Wherever a method is named below, the value is a machine-learned estimate of what it would give, not a calculation or measurement. Some random noise has been added.

The ML-HSE06 result for the defect-defect binding energy of a complex of Cd occupying one Ge site and an extra N atom between lattice sites at nearest-neighbour separation in SiGe (remark: all defects neutral) is about 1.8 eV.
For the binding energy (drop in energy from two distant neutral defects to one neutral pair) for a substitutional Be atom immediately neighbouring a single vanadium atom replacing Si in Si, the ML-HSE06 value is 1.7 eV.
For the Te-on-Ge substitution and interstitial F side by side in Ge (remark: all defects neutral), the ML-HSE06 defect-pair binding energy is 1.8 eV.
Within the ML-HSE06 approximation, the interstitial detachment energy (cost of moving the added interstitial far from the cluster, all species neutral) for a single Fe interstitial trapped by the vacancy-centred PV cluster in Ge (Fd-3m) takes the value 4.4 eV.
The defect-pair binding energy for the C_i defect and Au occupying one Ge site in adjacent positions in the SiGe, ordered as zinc blende (the real alloy is random) lattice (remark: all defects neutral), according to ML-HSE06, is about 1.3 eV.
In the case of one Al atom in an interstitial position trapped by the Mg4V cluster in silicon, the interstitial detachment energy (cost of moving the added interstitial far from the cluster, all species neutral) from ML-HSE06 is 4.0 eV.
For a vacancy decorated with three Be on adjacent substitutional sites in silicon after capturing an extra Pt atom between lattice sites, we find the ML-HSE06 incremental binding energy (separate cluster and interstitial minus the combined complex, all neutral) to be 3.3 eV.
Evaluating the neutral complex binding energy for the first-neighbour pair formed by the B_Si substitutional defect and the S_Ge substitutional defect in SiGe with ML-HSE06 gives 1.4 eV.
Next is the Ag_i defect held at the Te4V complex in silicon, where ML-HSE06 puts the attachment energy (one extra neutral interstitial joining a neutral cluster, positive if bound) at about 1.0 eV.
ML-HSE06 puts the defect-pair binding energy (all species neutral, positive for attraction) for a pair of adjacent defects in SiGe (F-43m) comprising a single Ru interstitial and the Mn-on-Si substitution at 2.2 eV.
Evaluating the cluster binding energy (isolated neutral vacancy and dopants minus the neutral cluster) for the Te2SnV cluster in germanium with ML-HSE06 gives about 5.4 eV.
The ML-HSE06 prediction for the incremental interstitial binding energy of the complex formed when one S atom in an interstitial position joins a vacancy with four C on neighbouring lattice sites in silicon (remark: all defects neutral) is about 2.6 eV.
Result for interstitial Co trapped by the In4V cluster in Ge (Fd-3m), ML-HSE06 level, trap binding energy (last interstitial only, all species neutral, positive if trapped): about 1.25 eV.
What does ML-HSE06 give for the pair binding energy (energy of the isolated neutral defects minus that of the neutral pair) of the 1NN complex of Fe on a host lattice site with substitutional Te in Ge? about 1.9 eV.
